{"compound": "Ti3NbGe2C2", "space_group": "#156", "system": "(01-11) face", "method": "ML-DFT-r2SCAN", "γ_surf [J/m²]": 2.03}
{"compound": "Li12Ca2CoHN6", "space_group": "P21/m", "system": "at 300 K", "method": "ML-DFT-r2SCAN", "isotopically pure κ_ph [W m⁻¹ K⁻¹]": 3.7}
{"compound": "glassy As6Sb15Se79", "method": "ML-DFT-HSE06", "remark": "a learned potential made the glass", "predicted E_g excluding tail states [eV]": 1.68}
{"compound": "barium hexafluoropalladate", "space_group": "#166", "system": "v_{Pd}⁰ defect, Pd-rich", "method": "ML-r2SCAN+rVV10", "defect formation enthalpy ΔH_f [eV]": 10.31}
{"compound": "Ni3Sn", "space_group": "#59", "system": "(010) face", "method": "ML-DFT-r2SCAN", "workfunction [eV]": 4.50}
{"compound": "RbGeB3O7", "space_group": "#33", "method": "ML-DFT-r2SCAN", "m_h* [m₀]": 12.6}
{"compound": "ZrGe contact to AlSb(001)", "method": "ML-r2SCAN with HSE06 band edges", "remark": "this method failed a lab check", "φ_Bn [eV]": 0.88}
{"compound": "In0.375Ga0.625As0.8125P0.1875/AlAs1−xSbx (x = 0.375) heterojunction, coherently strained to (001)-oriented InAs", "method": "ML-HSE06 + SOC", "remark": "this method failed a lab check", "VBM of In0.375Ga0.625As0.8125P0.1875 relative to AlAs0.625Sb0.375 [eV]": 0.18}